Machine-learning estimates, not calculations

When I-42d SiO2(001) deposited on F-43m ZnS(100) is calculated with ML-predicted r2SCAN+rVV10, the work of separation is 2 J/m².
We ran ML-predicted r2SCAN+rVV10 on P4_2/mnm V8N(100) deposited on P6_3/mmc Ta2GaC(0001) and found that its work of separation is 5.7 J/m².
When Fd-3m ZrW2(110) deposited on P6_3/mmc V2AlC(0001) is calculated with ML-predicted r2SCAN+rVV10, the work of separation is 4.8 J/m².
We ran ML-predicted r2SCAN+rVV10 on P4/mmm CoPt(001) deposited on Pnma LaFeO3(100) (remark: this method failed a lab check: work of separation) and found that its work of separation is 2 J/m².